Rough figures, taken from calculations and perturbed at random.

The approximate DFT-HSE06 result for the metastable transition level ε(1+/2+) measured down from the CBM of C on O's site next to Ti on Ga's site in beta-Ga2O3 (C2/m) is 2.79 eV.
With the approximate r2SCAN+rVV10 with HSE06 band edges functional, the CBM of BaAgP relative to CdTe for cubic CdTe (100) with a hexagonal BaAgP (10$\bar{1}$0) overlayer works out to 0.32 eV.
As for the Si$_{0.5}$Ge$_{0.5}$-on-Si(111) heterojunction (remark: the alloy is an ordered stand-in), the CBM of Si$_{0.5}$Ge$_{0.5}$ relative to Si with approximate DFT-HSE06 comes out at about 0.02 eV.
At the approximate DFT-r2SCAN level, the lowest energy found at a separation of 4.46 Å relative to the nearest-neighbor pair (charge state -1) for the fluorine-magnesium pair ($\mathrm{F_{O}}$–$\mathrm{Mg_{Hf}}$) in ferroelectric orthorhombic hafnium(IV) oxide is about 0.53 eV.
Approximate DFT-HSE06 puts the transition level ε(1+/2+) measured from the VBM for the gallium-titanium pair ($\mathrm{Ga_{Mg}}$–$\mathrm{Ti_{Mg}}$) in periclase (magnesium monoxide) at about 4.8 eV.
The value we adopt for the approximate DFT-r2SCAN pairing energy (($\mathrm{N_{O}}$-$\mathrm{H_{i}}$)$^{3+}$ from $\mathrm{N_{O}}^{2+}$ + $\mathrm{H_{i}}^{1+}$, positive means attraction) of N on O's site next to interstitial H in cubic Sc2O3 (Ia-3) is about -0.29 eV.
Density functional theory with approximate PBE0 puts the pairing energy (($\mathrm{Al_{Hf}}$-$\mathrm{La_{Hf}}$)$^{2-}$ from $\mathrm{Al_{Hf}}^{1-}$ + $\mathrm{La_{Hf}}^{1-}$, positive means attraction) for the aluminum-lanthanum pair ($\mathrm{Al_{Hf}}$–$\mathrm{La_{Hf}}$) in m-hafnium(IV) oxide at 0.5 eV.
[approximate r2SCAN+rVV10 with HSE06 band edges] The CBM of Sc$_4$C$_3$ relative to AgYTe$_2$ for I-43d Sc4C3(100) on P-421m AgYTe2(001) is 0.5 eV.
Modelling substitutional N on Ge or Si sites at the Ge/Si(110) interface (1.59 × 10¹⁴ atoms per square centimeter) (remark: another sort of site lies lower) with approximate DFT-r2SCAN, one finds that the segregation energy relative to bulk germanium is about -0.60 eV.
In approximate r2SCAN with hybrid band edges, the CBM of Sc$_2$Ti$_2$O$_7$ relative to 4H-SiC associated with amorphous Sc2Ti2O7 on 4H-SiC (remark: a learned potential made the glass; this method failed a lab check: barrier for electrons) is about 0.2 eV.
Modelling single-layer h-BN/NiSi$_2$ (110) with approximate r2SCAN+rVV10, one finds that the unrelaxed separation energy per unit area is 0.25 J/m2.
The table lists the approximate DFT-r2SCAN free energy of solute segregation to grain boundaries for Mn in hcp Co at 850 K as about -0.47 eV.
Approximate HSE06+SOC | Al0.3125Ga0.6875As/GaAs on Al0.9375Ga0.0625As(001) | CBM of GaAs relative to Al$_{0.3125}$Ga$_{0.6875}$As | about -0.1 eV
Turning to C on O's site next to N on O's site in α-Al2O3 (R-3c), the approximate DFT-r2SCAN pairing energy (($\mathrm{C_{O}}$-$\mathrm{N_{O}}$)$^{1+}$ from $\mathrm{C_{O}}^{1+}$ + $\mathrm{N_{O}}^{0}$, positive means attraction) amounts to 2.49 eV.
